Surrogate-model predictions

Calculations on P on Hf's site next to interstitial Cu in monoclinic HfO2 with ML-HSE06 (remark: shallow levels aren't counted) yield a ε(+3/+2) above the valence band maximum of 2.15 eV.

Calculations on Si-site Ta with an adjacent Si vacancy in charge state +2 in SiC (4H) with surrogate r2SCAN yield a hopping barrier for long-range diffusion of 5.36 eV.

Calculations on S atom at an interstitial site carrying total charge +1 in Si2N2O (Cmc21) (orthorhombic) with ML-estimated r2SCAN yield a hopping barrier for long-range diffusion of 0.72 eV.

With ML-predicted HSE06, we obtain for scandium substituting for silicon beside copper substituting for zirconium in ZrSiO4 (I41/amd) a pair binding energy at total charge -4 of -0.61 eV.

With surrogate HSE06, we obtain for the complex formed by a vanadium interstitial and tellurium-site bromine in cubic cadmium telluride a binding energy for Fermi level in the middle of the gap (> 0 is attractive) of -0.07 eV.

With estimated HSE06, we obtain for interstitial S atoms carrying total charge -2 in SiGe, ordered as zinc blende (the real alloy is random) a long-range migration barrier of 1.3 eV.

Calculations on Ca replacing a Zn atom paired with P substituting for Zn in InGaZnO4 (P2/m) (an ordered alloy) with surrogate HSE06 yield a pair binding energy (Ca_Zn(0) + P_Zn(+1) → Ca_Zn–P_Zn(+1)) of 0.26 eV.

Calculations on a nearest-neighbor pair of a Pd_Si substitution and substitutional Cl on the Si sublattice in diamond cubic Si (Fd-3m) with estimated HSE06 (remark: shallow levels aren't counted) yield a transition level above valence band (+2/+1) of 0.46 eV.

Calculations on an interstitial O atom next to one Y atom in place of a host Si atom in alpha-quartz SiO2 (P3221) with surrogate HSE06 (remark: shallow levels aren't counted) yield a (+1/0) level measured from the valence band maximum of 1.38 eV.

With estimated HSE06, we obtain for Hf on the Zn sublattice next to one Re atom in place of a host Zn atom in wurtzite ZnO (remark: shallow levels aren't counted) a transition level above valence band (+4/+3) of 1.11 eV.

Calculations on the La_Zr-Mn_i complex in m-ZrO2 with ML-predicted HSE06 yield a binding energy (positive if they attract) (La_Zr(-1) + Mn_i(+4) → La_Zr–Mn_i(+3)) of 1.08 eV.

Calculations on the C interstitial carrying total charge +2 in Ga2O3 (C2/m) (β-phase) with surrogate r2SCAN yield a diffusion barrier of 1.14 eV.

With ML-predicted HSE06, we obtain for Be on Si's site next to N on Si's site in beta-Si3N4 (remark: shallow levels aren't counted) a ε(-1/-2) above the valence band maximum of 2.68 eV.

Calculations on a F interstitial paired with interstitial Na in α-Al2O3 with surrogate HSE06 (remark: shallow levels aren't counted) yield a distance of the +1/0 level below the conduction band of 6.72 eV.

Calculations on a Fe_i interstitial beside substitutional Be on the C sublattice in C (Fd-3m) with ML-predicted HSE06 yield a binding energy (positive if they attract) (Fermi level at the valence band's top) of 4.17 eV.

Calculations on the F_N substitutional defect and the C interstitial on neighbouring sites in h-BN with estimated HSE06 yield a complex binding energy, F_N(+1) + C_i(0) → F_N–C_i(+1) of 3.87 eV.